Estimates, from a fitted model

# ML-estimated Debye temperature [K]; ML-estimated thermal conductivity [W/(cm K)]
LaFe3Si2Ge is 438 0.0279
TbB2Rh3 is 491 0.235
Sr-Ni-Sn compound Sr3Ni4Sn13 is 227 0.195
SrFe2Sb2 is 213 0.0216
Ag0.85Rb0.15F (silver rubidium fluoride) [Fm-3m] is 183 0.0067
BaFe1.9Co0.1As2 (barium iron cobalt arsenide) is 297 0.0222
Ta-Ti-Zr compound TaTiZr is 183 0.148
Cd3B (cadmium boride) is 216 0.365